Surrogate-model predictions:

When the IrSi/diamond(110) interface is calculated with ML-r²SCAN, the interfacial energy γ is 4.02 J m⁻².
When rhombohedral Sc4Au3Ga in R-3m is calculated with ML-r²SCAN, the predicted energy band gap is 0.00 eV.
We ran ML-r²SCAN on the Cu3Se2/InP(001) interface and found that its interfacial energy γ is 0.26 J m⁻².
We ran ML-r2SCAN+rVV10 on the hexagonal Tb(0001)/tetragonal TaO2(100) interface (remark: this method failed a lab check) and found that its work of separation is 2.78 J m⁻².
When tetragonal Ce2Co2Ni3Ge3 in I4mm is calculated with ML-r²SCAN, the predicted energy band gap is 0.00 eV.
We ran ML-RPBE on the (2 1 1) face of cubic BaRu3 in Pm-3m and found that its DFT-RPBE CO adsorption energy is -1.77 eV.
When cubic Ti12Ir3Si in Fm-3 is calculated with ML-r²SCAN, the bulk modulus B is 161 GPa.
When the (10-1) surface of Ca5ZnO6 in C2/m (from the bulk band edges) is calculated with ML-HSE06, the ionization energy is 5.18 eV.